# Learned estimates of DFT results

Calculations on the (101) surface of DyRhGa5 (space group P4/mmm) with ML-r2SCAN yield a work function Φ of 3.60 eV.